Machine-learning estimates, not calculations

| compound | space group | system | functional | result |
|---|---|---|---|---|
| Cu | - | O(Cu) diffusing via V(Cu), fcc | ML-r2SCAN | rate-limiting migration barrier 0.68 eV |
| Y3Al5O12 | Ia-3d | tin migration by the interstitial mechanism, garnet, charge 0 | ML-predicted r2SCAN | migration enthalpy 0.71 eV |